Nominal ML-estimated a-axis length of IrPt₃ (Fm3̄m, no. 225): 4.197 Å

Using ZnTi2CoO6 (R-3)? Its ML-estimated lattice parameter a is 0.509 nm.

Specification: ML-estimated a lattice parameter of CsAgC₂N₂ (R3̄, no. 148), 7.08 Å

fwiw the ML-estimated lattice parameter a of NaCu₃ (Pm3̄n, no. 223) is 5.905 Å